# Machine-learning estimates for real and hypothetical materials

We ran ML-r2SCAN on the interface between La3Au and a-Al2O3, interfacial oxygen 7 nm⁻² (remark: a learned potential made the glass; this method failed a lab check) and found that its effective workfunction Φ_eff is 3.24 eV.
We ran ML-r2SCAN+U on a neutral vacant Bi site (VBi) in MoAlBiO6 (#33) (at the Bi-rich extreme) and found that its formation energy is 6.94 eV.
When the HfTeS3(011) surface (#62) is calculated with ML-r2SCAN+rVV10, the ionisation energy is 5.61 eV.
We ran ML-r2SCAN on the (100) surface of La4Si2O7S3 (I41/amd) and found that its ionisation energy is 5.31 eV.
When Hf3TiCu5 (P6/mmm) is calculated with ML-r2SCAN, the formation energy is -0.11 eV atom⁻¹.
When NpGdRa2O6 (#225) is calculated with ML-HSE06, the electronic contribution to the dielectric constant is 4.09.
We ran ML-r2SCAN+rVV10 with HSE06 band edges on orthorhombic Ag2BaSnSe4(010) covered by D03-ordered Fe3Al(110) (remark: this method failed a lab check) and found that its n-type Schottky barrier is 0.79 eV.
When InY3Rb4SiO10 (#2) (temperature: 300) is calculated with ML-r2SCAN, the r2SCAN-BTE orientationally averaged lattice thermal conductivity at 300 K in the isotopically pure limit is 2.13 W m⁻¹ K⁻¹.
When Tc in an hcp Co matrix (T = 450 K) is calculated with ML-r2SCAN, the GB segregation free energy is -0.22 eV.
When P4/mbm Nb3B2(110) on Fm-3m HfC(100) is calculated with ML-r2SCAN+rVV10 (remark: this method failed a lab check), the work of separation (WoS) is 3.52 J m⁻².
We ran an ML model of a dielectric-dependent hybrid+SOC on KTaO3/K0.5Ag0.5Ta0.25Nb0.75O3, (001) orientation, at the in-plane lattice constant of BaTiO3 (remark: this method failed a lab check) and found that its conduction-band edge of the second layer above that of the first layer is -0.52 eV.
When a H interstitial (H_i) in Sn3Ba2O8 (#12) (growth conditions giving the lowest defect formation energy) is calculated with ML-r2SCAN with HSE06 band edges (remark: further charges may be stable), the formation energy for E_F in the middle of the band gap is -0.14 eV.
We ran ML-r2SCAN+rVV10 with HSE06 band edges on cubic CdSe(110) covered by tetragonal MnIr(112) (remark: this method failed a lab check) and found that its n-type Schottky barrier is -0.18 eV.
We ran ML-r2SCAN+rVV10 on the Al3Sc(111)/rhombohedral MoB2-structured MoB2(10−14) interface (remark: this method failed a lab check) and found that its interfacial cleavage energy is 3.00 J m⁻².
When glassy GeO2–Na2O–Sc2O3–SiO2 (39.7 mol% GeO2, 17.9 mol% Na2O, 14.6 mol% Sc2O3, 27.8 mol% SiO2) is calculated with ML-r2SCAN+rVV10 (remark: a learned potential made the glass), the density (d) is 3.36 g/cm^3.
When AlAs0.625Sb0.375/ZnSe0.6875Te0.3125 on InP(001) is calculated with ML-HSE06+SOC (remark: this method failed a lab check), the conduction-band edge of the second layer above that of the first layer is -0.24 eV.
We ran ML-r2SCAN+rVV10 on the Pb(111)/fluorite-structured CaF2(111) interface (remark: this method failed a lab check) and found that its interfacial cleavage energy is 0.27 J m⁻².
We ran ML-DD-RSH-CAM on Si incorporated on the O sublattice (SiO) in Zn4TaLi3Ba6O14 (#12) (remark: further charges may be stable) and found that its E(0/−) - E_VBM is 4.07 eV.
When amorphous Sb92Se8 oxide is calculated with ML-r2SCAN (remark: a learned potential made the glass), the static k value is 15.4.
We ran ML-r2SCAN+U and HSE06 on CoRb4Si2O7 (#2) and found that its static k value is 7.3.
We ran ML-r2SCAN on the AlSrLiF6(010) surface (#14) and found that its γ_surf is 0.55 J m⁻².
We ran ML-r2SCAN on Cd2Co3Pd2 (P2/c) and found that its shear modulus of elasticity is 41.0 GPa.
When the Pd(111)/rock salt-structured KCl(110) interface is calculated with ML-r2SCAN+rVV10 (remark: this method failed a lab check), the interfacial cleavage energy is 0.61 J m⁻².
We ran ML-r2SCAN on amorphous Ge18Si27As7Se48 (remark: a learned potential made the glass) and found that its static k value is 10.5.